Neural-network predictions for known or invented materials:

We ran ML-r2SCAN meta-GGA on a dilute As solute in Fe (Im-3m) and found that its heat of solution from its element is 0.08 eV.
We ran ML-r2SCAN+rVV10 with HSE06 band edges on Tl(0001) on top of fluorite-structured CeO$_{2}$(110) and found that its electron barrier is 0.98 eV.